Ag2In2SnS6 (space group Cc) by ML-HSE06 hybrid DFT → ε_∞ 5.62
C1 Mg3 O11 Pb1 Ta2 (space group P3̄) by ML-r2SCAN meta-GGA → electronic part of the relative permittivity at the r²SCAN level 3.95
Cd4 S1 Te3 (space group P3m1) by ML-r2SCAN meta-GGA → electronic part of the relative permittivity at the r²SCAN level 7.05
Li1 Lu1 S2 (space group R3̄m) by ML-HSE06 hybrid DFT → ε_∞ 5.13